- CaCo4Bi6 (space group No. 121): ML-r2SCAN reflectance (λ = 633 nm) 56 %
- Ca3La3Sc4Pd4 (space group No. 81): ML-r2SCAN reflectance (λ = 633 nm) 59 %
- La2RuIr3As4 (space group No. 115): ML-r2SCAN reflectance (λ = 633 nm) 46 %
- Sc2MnPd3Te4 (space group No. 115): ML-r2SCAN reflectance (λ = 633 nm) 44 %
- SeIn3Ga (space group C2/m): ML-r2SCAN reflectance (λ = 633 nm) 64 %
- BaYAu2Zn2 (space group No. 71): ML-r2SCAN reflectance (λ = 633 nm) 64 %
- GdZrSi2 (space group No. 26): ML-r2SCAN reflectance (λ = 633 nm) 48 %
- Mn6CuIn2 (space group No. 189): ML-r2SCAN reflectance (λ = 633 nm) 52 %
- VNi2Ge (space group No. 148): ML-r2SCAN reflectance (λ = 633 nm) 53 %
- Sr4Mn3Al6Fe3 (space group No. 15): ML-r2SCAN reflectance (λ = 633 nm) 50 %
- Ca2AgPSi2 (space group No. 69): ML-r2SCAN reflectance (λ = 633 nm) 36 %
- La5P4Te (space group Immm): ML-r2SCAN+rVV10 reflectance (λ = 633 nm) 33 %
- GaSnTaS5 (space group No. 156): ML-r2SCAN+rVV10 reflectance (λ = 633 nm) 31 %
- Th2NiSi3 (space group P6/mmm): ML-r2SCAN reflectance (λ = 633 nm) 53 %
- HfLi2Ga (space group Cmcm): ML-r2SCAN reflectance (λ = 633 nm) 53 %
- MgGaZn2 (space group No. 99): ML-r2SCAN reflectance (λ = 633 nm) 77 %